Predictions of a model fitted to DFT (not first-principles results):

- C30H28Mo2O4S4 (C2): ML-r²SCAN with spin–orbit coupling r2SCAN gap with SOC 2.05 eV
- Sn7Mg3Hf7Sr14N30 (P-1), for T = 300 K: ML-DFT-r2SCAN ω at 50% κph accumulation 51.6 cm^-1
- Np2SrBa3O9 (P-1), for T = 300 K: ML-DFT-r2SCAN median heat-carrier MFP 6.2 nm
- Sc2SrTe4 (Cmcm): ML-r²SCAN+rVV10 F_vib(100 K) 14.4 meV per atom
- Cu2TaBa3O8 (Cccm): ML-DFT-r2SCAN mass density 7.18 g/cm^3
- Mo2ZnO6 (P321): ML-DFT-r2SCAN lowest energy among non-FM spin configurations, referenced to FM 3 meV per magnetic atom
- NaNiSiO3(OH) (P212121): ML-DFT-r2SCAN mean acoustic wave velocity 4.54 km s⁻¹
- Au7Ga2Zr (I4/mmm): ML-DFT-r2SCAN longitudinal sound velocity 3.40 km s⁻¹